Crystal & Space group & Case & Method & Defect formation energy E_form of a closely spaced antisite pair [eV] \\
\hline
calcium strontium titanium oxide (CaSrTi2O6) & P4/mmm & (Ca_Sr + Sr_Ca) defect complex, charge: 0 & ML-r²SCAN & 0.18 \\
Au3Cu2 & P-3m1 & Au and Cu on each other's sites, charge: 0 & ML-r²SCAN & 0.16 \\
scandium nickel carbide (Sc3NiC4) & Immm & (Ni_Sc + Sc_Ni) defect complex, charge: 0 & ML-r²SCAN & 3.82 \\
calcium nickel boride (CaNi3B2) & P6422 & (Ca_B + B_Ca) defect complex, charge: 0 & ML-r²SCAN & 4.97 \\